Values estimated by a neural network for possibly hypothetical materials (not calculations):

[ML-r2SCAN+rVV10] Rb3Al2P3 (P21/m): estimated E_g^dir = 2.00 eV